La$_{2}$Ni$_{2}$Ag (Cmmm, #65) was studied in ML-r2SCAN+rVV10, where its shear modulus of elasticity equals 19 GPa.
Within ML-r2SCAN, LiPrO2 (P21/c) is found to have a shear modulus of elasticity of 57 GPa.
Within ML-r2SCAN+rVV10, MgSb$_{2}$Se$_{4}$ (C2/m, #12) is found to have a shear modulus of elasticity of 14 GPa.
Ca$_{14}$Zn$_{21}$Cr$_{8}$Rh$_{8}$ (Pmn2$_{1}$, #31) was studied in ML-r2SCAN, where its shear modulus of elasticity equals 33 GPa.
Within ML-r2SCAN, V$_{3}$Se$_{4}$ (C2/m, #12) is found to have a shear modulus of elasticity of 50 GPa.
La$_{9}$Zn$_{2}$Te$_{6}$PN$_{8}$ (I-42m, #121) was studied in ML-r2SCAN+rVV10, where its shear modulus of elasticity equals 36 GPa.
BiSc$_{3}$O$_{6}$ (Pmc2$_{1}$, #26) was studied in ML-r2SCAN+rVV10, where its shear modulus of elasticity equals 69 GPa.
Ca2NbGa5Fe3Au2 (P4mm) was studied in ML-r2SCAN, where its shear modulus of elasticity equals 33 GPa.
Mg3Co2O6 (Ccce) was studied in ML-r2SCAN+U, where its shear modulus of elasticity equals 120 GPa.
AgAlBi (I4/mmm, #139) was studied in ML-r2SCAN+rVV10, where its shear modulus of elasticity equals 16 GPa.
Within ML-r2SCAN+rVV10, Li$_{2}$Ge$_{2}$S$_{5}$ (Pmm2, #25) is found to have a shear modulus of elasticity of 16 GPa.
Within ML-r2SCAN, Ta3CoN (Cmcm) is found to have a shear modulus of elasticity of 128 GPa.